1. β-Al₁.₅In₀.₅O₃/β-Al₁.₂₅In₀.₅Ga₀.₂₅O₃ interface, coherently strained to (2̄01)-oriented β-Al₁.₅Ga₀.₅O₃: an ML model of a dielectric-dependent hybrid+SOC (remark: this method failed a lab check) valence band offset ΔEv (positive if lower in β-Al₁.₂₅In₀.₅Ga₀.₂₅O₃) -0.15 eV
2. β-Al0.25Sc0.25Ga1.5O3/β-Al0.75In0.5Ga0.75O3 on β-Ga2O3(−201): an ML model of a dielectric-dependent hybrid+SOC (remark: this method failed a lab check) valence band offset ΔEv (positive if lower in β-Al₀.₇₅In₀.₅Ga₀.₇₅O₃) -0.32 eV
3. β-Al₀.₅Ga₁.₅O₃/β-Sc₂O₃ interface, coherently strained to (2̄01)-oriented β-Ga₂O₃: an ML model of a dielectric-dependent hybrid+SOC (remark: this method failed a lab check) valence band offset ΔEv (positive if lower in β-Sc₂O₃) -0.05 eV
4. β-AlIn₀.₂₅Ga₀.₇₅O₃/β-Al₁.₂₅In₀.₅Ga₀.₂₅O₃ interface, coherently strained to (010)-oriented β-Ga₂O₃: an ML model of a dielectric-dependent hybrid+SOC (remark: this method failed a lab check) valence band offset ΔEv (positive if lower in β-Al₁.₂₅In₀.₅Ga₀.₂₅O₃) 0.07 eV